Rough figures, taken from calculations and perturbed at random.

Modelling monolayer MoSSe (Se side down) on Sc(10-10) (remark: the sheet didn't stay whole) with approximate r²SCAN+rVV10, one finds that the unrelaxed interfacial cleavage energy is 4.15 J m⁻².
The approximate DFT-r2SCAN result for the work of separation with slabs frozen at the interface geometry of Zn3W on amorphous ZrO2 (remark: a learned potential made the glass) is 1.56 J m⁻².
Next is monolayer arsenene on TiC(100), where approximate r²SCAN+rVV10 puts the unrelaxed interfacial cleavage energy at 0.8 J m⁻².
For a system consisting of 1L ZrSe$_{2}$ contacted by Co (10$\bar{1}$0), the approximate r²SCAN+rVV10 unrelaxed interfacial cleavage energy is 1.93 J m⁻².
Using approximate DFT-r2SCAN, we find that the work of separation with slabs frozen at the interface geometry for Ir$_{3}$Ti/a-SiO$_{2}$ (remark: a learned potential made the glass) is about 1.01 J m⁻².
We report the approximate r²SCAN+rVV10 unrelaxed interfacial cleavage energy for monolayer GaS on IrTe2 as about 0.35 J m⁻².
The value we adopt for the approximate DFT-r2SCAN work of separation with slabs frozen at the interface geometry of ZnSi/a-HfO$_{2}$ (remark: a learned potential made the glass) is about 1.18 J m⁻².
[approximate r²SCAN+rVV10] The unrelaxed interfacial cleavage energy for 1L h-BN contacted by Sc (10$\bar{1}$0) is about 1.48 J m⁻².
